Surrogate-model predictions

{"compound": "monoclinic HfO2", "space_group": "P21/c", "system": "Sn atom occupying a Hf site paired with a Fe_i interstitial", "method": "ML-estimated HSE06", "remark": "shallow levels aren't counted", "CBM-referenced depth of ε(0/-2) [eV]": 1.23}